These calculated values have been blurred a little, so none is exact.

For Ni dissolved in Mo at 550 K, the lowest site segregation energy ΔE_seg expected from approximate r2SCAN is about -1.60 eV.
When a sulfur-on-carbon substitution complexed with a sulfur-on-carbon substitution in 4H-silicon carbide (remark: S_C–S_C(+4) may not be converged) is treated with approximate HSE06, the association energy (energy released on pairing) for Fermi energy at mid-gap is about -2.1 eV.
We report the approximate HSE06 + SOC conduction band lineup (GaSb measured from GaAs0.125Sb0.875) for the junction between GaAs1−xSbx (x = 0.875) and GaSb grown on GaSb(110) as about 0.48 eV.
The entry for Re migration by the vacancy mechanism in Ag (Fm-3m, fcc, on Ag's site, paired with a vacancy of Ag) (remark: The lowest form has the vacancy as far from the guest as the definition allows, so they may repel, and be kept together only by the definition) records the approximate r2SCAN migration energy (Em) for three-dimensional transport as about 1.26 eV.
Note that the approximate HSE06 bulk-to-interface segregation energy ΔE_seg (InP bulk reference) for Sn_Ga or Sn_In at the In0.5Ga0.5As/InP(001) interface (1.43×10¹⁴ per cm²) is -0.2 eV.
Going by approximate HSE06, the dopant segregation energy (interface minus Ge bulk) for interfacial O_i in GaAs/Ge(001) (1.55×10¹⁴ per cm²) (remark: a nearly equal site gives another shift) should be -0.13 eV.
The predicted migration energy (Em) for three-dimensional transport for V_Nb-mediated W_Nb diffusion in bcc niobium, using approximate r2SCAN, is 1.67 eV.
At the approximate r2SCAN level, the solute-vacancy binding energy (positive = attractive) for Ta migration by the vacancy mechanism in Ti (P63/mmc, hcp, on Ti's site, paired with a vacancy of Ti) is about 0.04 eV.
In approximate r2SCAN, the upper-bound migration barrier for 3D percolation associated with Ga_i migration in zircon-type hafnium silicate (q=+3) is 1.6 eV.
Q: What is the approximate r2SCAN change in the band offsets of In0.5Ga0.5P relative to GaAs for Bi_As or Bi_P at the In0.5Ga0.5P/GaAs(001) interface (1.56×10¹⁴ per cm²)? A: 0.0 eV.
In this work, the energy change on segregation from the bulk for a-Ti0.50(Si,Ge)0.50/Si0.5Ge0.5 (contact sample 2, dopant: As on Ge, plane 4, site 3, NN: 1 Ge, 3 Si) at the approximate r²SCAN (VASP, unrelaxed, k points: 4) level is about -0.59 eV.
Evaluating the unrelaxed work of separation for a-HfO2 with a crystalline Tc3Nb metal gate, interfacial oxygen 2 nm⁻² (remark: a learned potential made the glass) with approximate r2SCAN gives about 3.3 J/m2.
